ZnSe2 (P21/c), H_{i} by an ML model of the study of a defect (r2SCAN, against HSE06's band edges) (remark: further charges may be stable) -> defect's formation energy in mid-gap, under the growth that favours it 1.3 eV
SnTa2O6 (C2/c), C_{O} by an ML model of the study of a defect (r2SCAN, against HSE06's band edges, with one trapped carrier's self-interaction removed) (remark: further charges may be stable) -> defect's formation energy in mid-gap, under the growth that favours it 3.8 eV
MgMnO2 (Pmc21), Li_{Mg}, optimal growth conditions for forming the defect by ML-r2SCAN with HSE06 band edges (remark: further charges may be stable) -> formation energy with Fermi level in mid gap 0.2 eV
LiCuS2 (Pnnm), La on Li's site, in the growth that favours it most by ML-r2SCAN with HSE06 band edges (remark: further charges may be stable) -> formation energy with Fermi level in mid gap 1.7 eV
AgHgAlSe3 (Cm), Zr_{Al}, optimal growth conditions for forming the defect by ML-r2SCAN+rVV10 with HSE06 band edges (remark: further charges may be stable) -> formation energy with Fermi level in mid gap 1.0 eV
Sc6WO12 (R-3), H_{i} by an ML model of the study of a defect (r2SCAN, against HSE06's band edges) (remark: further charges may be stable) -> defect's formation energy in mid-gap, under the growth that favours it 0.3 eV
Ag2GeSe2S (Cmc21), interstitial H by an ML model of the study of a defect (r2SCAN+rVV10, against HSE06's band edges) (remark: further charges may be stable) -> defect's formation energy in mid-gap, under the growth that favours it 1.1 eV
ordered Mg0.25Cd0.75Te0.25S0.75 (P3m1), Va_{S}, optimal growth conditions for forming the defect by ML-r2SCAN+rVV10 with HSE06 band edges (remark: further charges may be stable) -> formation energy with Fermi level in mid gap 1.6 eV
ordered LiTa0.25Nb0.75O3 (R3), Mo_{Nb} by an ML model of the study of a defect (r2SCAN, against HSE06's band edges) (remark: further charges may be stable) -> defect's formation energy in mid-gap, under the growth that favours it -1.3 eV
NaDySe2 (R-3m), interstitial Dy, in the growth that favours it most by ML-r2SCAN+rVV10 with HSE06 band edges (remark: further charges may be stable) -> formation energy with Fermi level in mid gap 1.2 eV
Ga6S7 (P21/m), S_{i}, optimal growth conditions for forming the defect by ML-r2SCAN+rVV10 with HSE06 band edges (remark: further charges may be stable) -> formation energy with Fermi level in mid gap 1.3 eV
AgCuCdSiS4 (I-4), Mg_{Cu}, optimal growth conditions for forming the defect by ML-r2SCAN with HSE06 band edges (remark: further charges may be stable) -> formation energy with Fermi level in mid gap 0.6 eV
InP (F-43m), Be_{In} by an ML model of the study of a defect (r2SCAN+rVV10, against HSE06's band edges) (remark: further charges may be stable) -> defect's formation energy in mid-gap, under the growth that favours it 0.6 eV
Ir2S3 (Pbcn), F_{S}, optimal growth conditions for forming the defect by ML-r2SCAN with HSE06 band edges (remark: further charges may be stable) -> formation energy with Fermi level in mid gap 1.6 eV
Mg2V2Pd3Se9S (Pbam), Va_{V}, optimal growth conditions for forming the defect by ML-r2SCAN with HSE06 band edges (remark: further charges may be stable) -> formation energy with Fermi level in mid gap 2.4 eV
BaAl2O4 (P63), H_{i}, optimal growth conditions for forming the defect by ML-r2SCAN with HSE06 band edges (remark: further charges may be stable) -> formation energy with Fermi level in mid gap 1.0 eV
Ca6GaN5 (P63/mcm), Si_{N}, optimal growth conditions for forming the defect by ML-r2SCAN with HSE06 band edges (remark: further charges may be stable) -> formation energy with Fermi level in mid gap 3.3 eV
TeO2 (Fdd2), F_{Te}, optimal growth conditions for forming the defect by ML-r2SCAN with HSE06 band edges (remark: further charges may be stable) -> formation energy with Fermi level in mid gap 2.4 eV
SbAsTe3 (Pnma), Sb_{i}, optimal growth conditions for forming the defect by ML-r2SCAN with HSE06 band edges (remark: further charges may be stable) -> formation energy with Fermi level in mid gap 1.7 eV
Cd2GeP4 (Pnma), H_{i}, optimal growth conditions for forming the defect by ML-r2SCAN with HSE06 band edges (remark: further charges may be stable) -> formation energy with Fermi level in mid gap 1.3 eV
BiS2 (Pnma), Bi vacancy, in the growth that favours it most by ML-r2SCAN with HSE06 band edges (remark: further charges may be stable) -> formation energy with Fermi level in mid gap 1.1 eV
BaO (P63/mmc), interstitial H by an ML model of the study of a defect (r2SCAN, against HSE06's band edges) (remark: further charges may be stable) -> defect's formation energy in mid-gap, under the growth that favours it 0.7 eV
LuZnAsO (R-3m), interstitial H by an ML model of the study of a defect (r2SCAN, against HSE06's band edges) (remark: further charges may be stable) -> defect's formation energy in mid-gap, under the growth that favours it 0.5 eV
ordered In0.5Al0.5N (Pmc21), Cu_{In} by an ML model of the study of a defect (r2SCAN, against HSE06's band edges) (remark: further charges may be stable) -> defect's formation energy in mid-gap, under the growth that favours it 3.2 eV